Crystal, Space group, Theory, Heat of formation [eV atom⁻¹]
La2Au4ZnV3, "P-4m2, tetragonal", ML-r2SCAN, -0.43